Estimated by a model fitted to DFT

compound & space group & system & method & remark & (0/-1) CTL above the VBM [eV] \\
\hline
zinc-blende AlAs & F-43m & vacancy of Al next to interstitial Cl & estimated HSE & shallow levels aren't counted & 0.89 \\